Machine-learning estimates, not calculations

According to ML-predicted r²SCAN+rVV10, Pm-3m TmTl(111) on P63/mmc Hf3Al3C5(0001) has a separation work of 2.54 J m⁻².
At the ML-predicted r²SCAN+rVV10 level, CoGe2(110) on a TaN(10-11) [P-6m2] substrate shows a separation work of 3.84 J m⁻².
According to ML-predicted r²SCAN+rVV10, Al(111) on a trigonal SiO2(10-10) substrate (remark: this method failed a lab check: work of separation) has a separation work of 2.41 J m⁻².
According to ML-predicted r²SCAN+rVV10, VIr3(100) on a Bi2Al4O9(010) substrate (remark: this method failed a lab check: work of separation) has a separation work of 1.13 J m⁻².
According to ML-predicted r²SCAN+rVV10, the Rh(001)/ReB2(11−20) interface (remark: this method has passed no lab check, and failed one on pairs that react) has an ideal work of separation (W_sep) of 5.51 J m⁻².
According to ML-predicted r²SCAN+rVV10, PbSe(100) on a Cu2CdGeTe4(001) substrate has a separation work of 0.51 J m⁻².
According to ML-predicted r²SCAN+rVV10, body-centered cubic W(100) on a TaSi2(0001) substrate has a separation work of 5.18 J m⁻².
According to ML-predicted r²SCAN+rVV10, AgLaOS(001) on a MnTe(10-10) substrate has a separation work of 0.72 J m⁻².
According to ML-predicted r²SCAN+rVV10, W2C(010) on a ZnV2O6(001) substrate (remark: this method failed a lab check: work of separation) has a separation work of 2.39 J m⁻².
At the ML-predicted r²SCAN+rVV10 level, La2Sn2O7(100) on a BaO(100) substrate shows a separation work of 1.28 J m⁻².
According to ML-predicted r²SCAN+rVV10, Cr5B3(101) on a ScRh3(110) substrate has a separation work of 5.38 J m⁻².
According to ML-predicted r²SCAN+rVV10, CaB2O4(001) on a RbErS2(10-14) substrate has a separation work of 0.51 J m⁻².
According to ML-predicted r²SCAN+rVV10, ThNi2(10-10) on a tetragonal YSi2(103) substrate has a separation work of 3.48 J m⁻².
At the ML-predicted r²SCAN+rVV10 level, P63/m Nb3Se4(10-10) on P-3m1 TiTe2(0001) shows a separation work of 0.92 J m⁻².
At the ML-predicted r²SCAN+rVV10 level, Cu(110) on a V3B4(112) substrate shows a separation work of 3.59 J m⁻².
According to ML-predicted r²SCAN+rVV10, Cu3PSe4(010) on a monoclinic BiVO4(110) substrate has a separation work of 0.34 J m⁻².
At the ML-predicted r²SCAN+rVV10 level, Fm-3m LaS(100) on I-43d Y2C3(100) shows a separation work of 1.3 J m⁻².
At the ML-predicted r²SCAN+rVV10 level, P63/mmc Mg(0001) on P21/c Pt5Se4(001) shows a separation work of 1.88 J m⁻².
According to ML-predicted r²SCAN+rVV10, TmAu(110) on a Cu2GeTe3(121) substrate has a separation work of 1.82 J m⁻².
At the ML-predicted r²SCAN+rVV10 level, P63/mcm Ti5Si3(10-11) on P-4m2 Si3Ge(112) [diamond structure (110)] (remark: this method failed a lab check: work of separation) shows a separation work of 3.15 J m⁻².
According to ML-predicted r²SCAN+rVV10, TiGa3(001) on an YIr2(100) substrate has a separation work of 4.25 J m⁻².
At the ML-predicted r²SCAN+rVV10 level, NdPt2(110) on a NiAl(110) substrate shows a separation work of 2.98 J m⁻².
At the ML-predicted r²SCAN+rVV10 level, Cmc21 Si2N2O(100) on Pnna SnWO4(010) shows a separation work of 1.43 J m⁻².
At the ML-predicted r²SCAN+rVV10 level, Fe4N(110) on an AlSb(110) substrate (remark: this method failed a lab check: work of separation) shows a separation work of 1.8 J m⁻².